ML-DFT-r2SCAN gives Br5In6 (C2/m) a CIELAB lightness of 69.0.

ML-r2SCAN+rVV10 predicts that Ge₁₀H₈CoN₂S₂ (C2/c) has an E_coh of 3.60 eV atom⁻¹.

ML-r2SCAN+rVV10 gives Ba6InCu6GeSb9 (Cm) a min(E_non-FM) − EFM of -3 meV per magnetic atom.

ML-r2SCAN shifted to the HSE06 gap predicts that ZnAl2S4 (P-42m) has a refractive index for 589 nm light polarised parallel to the c-axis of 2.26.